1. C8H10BaN2S7 [#15], (110) surface, from the bulk band edges: ML-r²SCAN+rVV10 valence band maximum below the vacuum level 5.4 eV
2. HgAuF5 [#2], (-111) surface, from the bulk band edges: ML-HSE06 valence band maximum below the vacuum level 9.5 eV
3. Ca2GdCl7 [#14], (011) surface, from the bulk band edges: ML-r²SCAN+rVV10 valence band maximum below the vacuum level 8.1 eV
4. LiFeP2O7 [Aem2], (001) surface, from the bulk band edges: ML-r2SCAN valence band maximum below the vacuum level 8.2 eV